Estimates, from a fitted model

Each compound, then its ML-estimated bulk modulus K [gigapascals]
Si$_{0.94}$N$_{0.06}$ is 94
AgH is 55
TiSeAs (Immm) is 96
Cs$_2$Se is 13.8
FeH$_2$WO$_5$ is 60
LiFe0.13Ge0.87 is 49.3
Co$_{1.57}$Ni$_{0.43}$Zn$_{11}$ is 111
GaCu2N is 125
Cu$_6$Ge$_5$ is 107
GdPdO$_3$ is 167
Nb$_3$Sn$_{0.736}$In$_{0.184}$ is 164
SrFe$_{3.98}$Sb$_{12}$Os$_{0.02}$ is 89
Gd$_2$P$_2$I$_2$O$_7$ is 57
HFeSi$_2$O$_6$ is 76
BaAlCuCl$_4$O is 32.7
Fe4 Ho1 Si8 is 162
NaCaH$_3$ is 32.2
LaB$_4$Ge$_{12}$ is 98
SrZrF$_6$ is 40.7
Sn$_5$C$_4$O is 106
LuCo4P12 is 157
ScGa$_4$Pt$_2$ (I4/mmm) is 137
ordered Na$_{0.25}$K$_{0.75}$O$_2$ is 24.4
Ca$_{0.9215}$Ba$_{0.0485}$Ti$_{0.52}$Si$_{1.5}$O$_5$ is 122
MgRh$_2$N$_4$C$_4$ is 54
Li$_{1.84}$Ag$_{0.16}$Se is 37.2
Mg$_{0.3}$Mn$_{0.7}$Rh$_2$O$_4$ is 194
As$_{0.36}$W$_{0.64}$B is 261
ScClS is 28.9
Sn$_{0.8}$Ga$_{0.2}$O$_2$ (P4$_2$/mnm) is 212
CeOs$_4$Se$_{12}$ is 74
K2Se2S2O11 is 21.6